Ru3Ag(10-10) surface in P63/mmc by ML-DFT-r2SCAN → surface energy 1.72 J/m²